Values estimated by a neural network for known or invented materials

- Mg₃SrSiN₄ [I4₁/a, no. 88], substitutional Li on the Mg site: ML-r2SCAN with HSE06 band edges (remark: further charges may be stable) transition level above valence band (0/-1) 0.72 eV
- a-BeO/Ge: ML-r2SCAN with hybrid band edges (remark: a learned potential made the glass; this method failed a lab check) electron barrier 4.18 eV